Calculated results with some random noise added

{"formula": "CdTe", "sg": "F-43m", "case": "O migration by the interstitial mechanism, zinc-blende, charge 0", "xc": "approximate DFT (r2SCAN)", "energy barrier for three-dimensional migration [eV]": 0.81}
{"formula": "Ge", "sg": "Fd-3m", "case": "Mo migration by the interstitial mechanism, diamond-cubic, charge 0", "xc": "approximate DFT (r2SCAN)", "remark": "At the highest saddle the closed shell isn't the lowest electronic state; If the spin changes on the way, to 2 unpaired electrons, the barrier in r2SCAN in the smaller cell could be as low as 0.80 eV; If the spin changes on the way, to 4 unpaired electrons, the barrier in r2SCAN could be as low as 0.80 eV; If the spin changes on the way, to 4 unpaired electrons, the barrier in HSE06 could be as low as 0.87 eV", "energy barrier for three-dimensional migration [eV]": 1.41}